{"formula": "Pnma LaFeO3(110) on P63/mmc Ru(0001)", "xc": "ML-r2SCAN+rVV10", "remark": "this method failed a lab check", "work of separation (WoS) [J/m2]": 1.95}
{"formula": "Pm-3m ScPt3(100) on Fm-3m RbF(100)", "xc": "ML-r2SCAN+rVV10", "remark": "this method failed a lab check", "work of separation (WoS) [J/m2]": 0.81}
{"formula": "tetragonal PdS (101)/orthorhombic Rb2PtS2 (001)", "xc": "ML-r2SCAN+rVV10", "remark": "this method failed a lab check", "work of separation (WoS) [J/m2]": 0.67}
{"formula": "P63/mmc NbSe2(0001) on Pnma Sr3GeO(010)", "xc": "ML-r2SCAN+rVV10", "remark": "this method failed a lab check", "work of separation (WoS) [J/m2]": 1.34}
{"formula": "orthorhombic Ag3Sn (001)/cubic TaIr3 (110)", "xc": "ML-r2SCAN+rVV10", "remark": "this method failed a lab check", "work of separation (WoS) [J/m2]": 3.38}
{"formula": "α-SrBr2 (110)/tetragonal HfO2 (101)", "xc": "ML-r2SCAN+rVV10", "remark": "this method failed a lab check", "work of separation (WoS) [J/m2]": 0.61}
{"formula": "orthorhombic ZrSi (010)/hexagonal Ru (0001), lattice match 2", "xc": "ML-r2SCAN+rVV10", "remark": "this method failed a lab check", "work of separation (WoS) [J/m2]": 4.35}
{"formula": "P-43m Cu3NbSe4(100) on Cmc21 SrBi2Ta2O9(100)", "xc": "ML-r2SCAN+rVV10", "remark": "this method failed a lab check", "work of separation (WoS) [J/m2]": 0.69}
{"formula": "Im-3m Na(110) on P63/mmc Hf3Ge3N5(0001)", "xc": "ML-r2SCAN+rVV10", "remark": "this method failed a lab check", "work of separation (WoS) [J/m2]": 1.15}
{"formula": "monoclinic MoO2 (010)/fluorite CaF2 (111)", "xc": "ML-r2SCAN+rVV10", "remark": "this method failed a lab check", "work of separation (WoS) [J/m2]": 0.83}
{"formula": "orthorhombic Sr2Ge (001)/cubic CsPbBr3 (100)", "xc": "ML-r2SCAN+rVV10", "remark": "this method failed a lab check", "work of separation (WoS) [J/m2]": 1.03}
{"formula": "rock-salt PaN (110)/monoclinic ZrS3 (001)", "xc": "ML-r2SCAN+rVV10", "remark": "this method failed a lab check", "work of separation (WoS) [J/m2]": 2.46}
{"formula": "tetragonal Ba2ZrO4 (001)/cubic GaSb (110)", "xc": "ML-r2SCAN+rVV10", "remark": "this method failed a lab check", "work of separation (WoS) [J/m2]": 0.45}
{"formula": "trigonal Si3N4 (10-10)/orthorhombic CaCl2 (010)", "xc": "ML-r2SCAN+rVV10", "remark": "this method failed a lab check", "work of separation (WoS) [J/m2]": 1.28}
{"formula": "rhombohedral RbSmO2 (0001)/B2 HoMg (100)", "xc": "ML-r2SCAN+rVV10", "remark": "this method failed a lab check", "work of separation (WoS) [J/m2]": 0.18}
{"formula": "hexagonal PbI2 (0001) [4H polytype]/trigonal Li2ZrF6 (10-10)", "xc": "ML-r2SCAN+rVV10", "remark": "this method failed a lab check", "work of separation (WoS) [J/m2]": 0.14}
{"formula": "hexagonal PtSb (10-10)/orthorhombic MgGeN2 (010)", "xc": "ML-r2SCAN+rVV10", "remark": "this method failed a lab check", "work of separation (WoS) [J/m2]": 1.05}
{"formula": "sillenite Bi12SiO20 (110)/monoclinic Lu2WO6 (001)", "xc": "ML-r2SCAN+rVV10", "remark": "this method failed a lab check", "work of separation (WoS) [J/m2]": 1.37}
{"formula": "rock-salt NaI (100)/tetragonal Cu2CdGeSe4 (001)", "xc": "ML-r2SCAN+rVV10", "remark": "this method failed a lab check", "work of separation (WoS) [J/m2]": 0.36}
{"formula": "L-Mg2NF (001)/tetragonal HgCdTe2 (001) [zincblende (100)]", "xc": "ML-r2SCAN+rVV10", "remark": "this method failed a lab check", "work of separation (WoS) [J/m2]": 0.48}
{"formula": "P2/c Lu2WO6(001) on P21/c Ca3WO6(001)", "xc": "ML-r2SCAN+rVV10", "remark": "this method failed a lab check", "work of separation (WoS) [J/m2]": 2.47}
{"formula": "γ-Li3PO4 (101)/trigonal TiS2 (0001)", "xc": "ML-r2SCAN+rVV10", "remark": "this method failed a lab check", "work of separation (WoS) [J/m2]": 0.30}
{"formula": "rock-salt ThP (100)/γ-Bi2MoO6 (100)", "xc": "ML-r2SCAN+rVV10", "remark": "this method failed a lab check", "work of separation (WoS) [J/m2]": 2.08}
{"formula": "cubic KZnF3 (110)/hexagonal GaN (0001)A, lattice match 2", "xc": "ML-r2SCAN+rVV10", "remark": "this method failed a lab check", "work of separation (WoS) [J/m2]": 2.13}
{"formula": "tetragonal W2B (001)/orthorhombic Bi2TeO6 (010)", "xc": "ML-r2SCAN+rVV10", "remark": "this method failed a lab check", "work of separation (WoS) [J/m2]": 4.27}
{"formula": "rhombohedral Ti5Al2C3 (0001)/monoclinic BiO2 (100)", "xc": "ML-r2SCAN+rVV10", "remark": "this method failed a lab check", "work of separation (WoS) [J/m2]": 5.70}
{"formula": "tetragonal GeO2 (100)/trigonal La2O3 (01-11)", "xc": "ML-r2SCAN+rVV10", "remark": "this method failed a lab check", "work of separation (WoS) [J/m2]": 0.94}
{"formula": "fcc Au (100)/cubic Li2Te (111)", "xc": "ML-r2SCAN+rVV10", "remark": "this method failed a lab check", "work of separation (WoS) [J/m2]": 0.84}
{"formula": "Cmce Ba2PdF6(100) on C2/m Lu2Si2O7(110), fit 2", "xc": "ML-r2SCAN+rVV10", "remark": "this method failed a lab check", "work of separation (WoS) [J/m2]": 1.13}
{"formula": "Fm-3m HfN(100) on P-421m BaSe3(101), fit 2", "xc": "ML-r2SCAN+rVV10", "remark": "this method failed a lab check", "work of separation (WoS) [J/m2]": 1.88}
{"formula": "cubic NaCl (110)/hexagonal Si3N4 (10-10)", "xc": "ML-r2SCAN+rVV10", "remark": "this method failed a lab check", "work of separation (WoS) [J/m2]": 1.08}
{"formula": "P4/mmm TiAl(001) on Fm-3m CaTe(100)", "xc": "ML-r2SCAN+rVV10", "remark": "this method failed a lab check", "work of separation (WoS) [J/m2]": 1.42}